## crystalline AuPt on a SiO2 substrate
ML-r2SCAN results
remark: a learned potential made the glass; this method failed a lab check
effective work function: 5.26 eV